Machine-learning estimates, not calculations

According to ML-r2SCAN+rVV10, cubic silver (100)/hexagonal osmium (0001) has an ideal work of separation of 3.1 J/m².
According to ML-r2SCAN+rVV10, Pm-3m HfRu(110) on P42/mnm SnO2(100) (remark: this method failed a lab check: work of separation) has an ideal work of separation of 4.5 J/m².
According to ML-r2SCAN+rVV10, Co(0001) on W-ended W2B(001) (CuAl2 structure) (remark: this method has passed no lab check, and failed one on pairs that react) has an ideal work of separation of 5.6 J/m².
According to ML-r2SCAN+rVV10, Sr(001) on YF3(111) (β-YF3 structure) (remark: this method failed a lab check: a work of adhesion's change between two substrates) has an ideal work of separation of 0.8 J/m².
At the ML-r2SCAN+rVV10 level, monoclinic tantalum triselenide (10-1)/cubic tantalum (110) shows an ideal work of separation of 2.6 J/m².
According to ML-r2SCAN+rVV10, Pm-3n V3Si(100) on Cmc21 MoP2(010) has an ideal work of separation of 3.4 J/m².
At the ML-r2SCAN+rVV10 level, cubic Cu3Au (111)/tetragonal yttrium orthovanadate (110) (remark: this method failed a lab check: work of separation) shows an ideal work of separation of 0.7 J/m².
According to ML-r2SCAN+rVV10, orthorhombic tantalum monoboride (010)/tetragonal PdHg (101) has an ideal work of separation of 3.7 J/m².
At the ML-r2SCAN+rVV10 level, hexagonal Zr2InN (0001)/cubic platinum (110) shows an ideal work of separation of 6.1 J/m².
At the ML-r2SCAN+rVV10 level, a silver (111) coating on cobalt monosilicide (110) (remark: this method has passed no lab check, and failed one on pairs that react) shows an ideal work of separation of 2.1 J/m².
At the ML-r2SCAN+rVV10 level, hexagonal tantalum disilicide (10-10)/orthorhombic indium(I) bromide (010) (remark: this method failed a lab check: work of separation) shows an ideal work of separation of 1.4 J/m².